Surrogate-model predictions

crystal; functional; remark; interfacial work of separation [J m-2]
cubic ruthenium monosilicide (110)/orthorhombic phosphorus(010); estimated r2SCAN+rVV10; -; 1.3
cubic actinium dihydride (110)/hexagonal tungsten disulfide (0001); estimated r2SCAN+rVV10; this method failed a lab check: work of separation; 1.03
anti-ThCr2Si2-type La₂BiO₂(101)/cubic spinel zinc thioaluminate (110); estimated r2SCAN+rVV10; this method failed a lab check: work of separation; 1.2
I4/mcm Hf2Si(001) on Pm-3m RuAl(110); estimated r2SCAN+rVV10; -; 4.57
fluorite-type PtIn₂(110)/pyrochlore-type lanthanum zirconate (110); estimated r2SCAN+rVV10; this method failed a lab check: work of separation; 0.61
orthorhombic tin monosulfide (100)/monoclinic yttrium tantalate (001); estimated r2SCAN+rVV10; -; 0.36
CaFe2O4-type strontium yttrium oxide (001)/tetragonal platinum(II) sulfide (101); estimated r2SCAN+rVV10; -; 1.18
hexagonal nickel antimonide (101̄0)/orthorhombic zirconium digermanide (001); estimated r2SCAN+rVV10; -; 1.32
tetragonal yttrium tetraboride (110)/orthorhombic V₂MoO₈(010); estimated r2SCAN+rVV10; this method failed a lab check: work of separation; 2.82
rhombohedral trinickel diselenide (101̄1)/cubic praseodymium nitride (100); estimated r2SCAN+rVV10; this method failed a lab check: work of separation; 1.1
hexagonal gallium nitride (101̄0)/cubic hafnium oxide (111); estimated r2SCAN+rVV10; -; 1.72
tetragonal titanium aluminide (110)/cubic cadmium sulfide (110); estimated r2SCAN+rVV10; this method failed a lab check: work of separation; 1.52
cubic LaZn(110)/pyrochlore-type lanthanum zirconate (110); estimated r2SCAN+rVV10; this method failed a lab check: work of separation; 1.19
bct indium(101)/hexagonal dihafnium sulfide (0001); estimated r2SCAN+rVV10; -; 3.03
orthorhombic cobalt digermanide (110)/orthorhombic lanthanum lutetium oxide (100); estimated r2SCAN+rVV10; this method failed a lab check: work of separation; 1.62
B2 NdZn(111)/orthorhombic scandium monogermanide (111); estimated r2SCAN+rVV10; -; 2.05